crystal	symmetry	theory	predicted band gap Eg [eV]
monoclinic KC4O3N2H4Br	#14	ML-GW (G0W0@r2SCAN)	5.99
tetragonal KSrAsO4·8H2O	#109	ML-hybrid DFT (HSE06)	6.33